Estimates for ideal, clean interfaces

compound; functional; work of separation per unit area [J/m2]
MgAgAs-type HoAuSn(110) on a trigonal SiO2(10-10) substrate; ML-estimated r²SCAN+rVV10; 2.67